Estimates, from a fitted model

Yes — the room-temperature ML-estimated lattice parameter a of ScAl₈Ni₄ [No. 139] is 8.3 Å. Yes — the room-temperature ML-estimated lattice parameter a of SrLi₂SnO₄ [No. 121] is 7.5 Å. Yes — the room-temperature ML-estimated lattice parameter a of Ti₃Sr [No. 194] is 5.79 Å.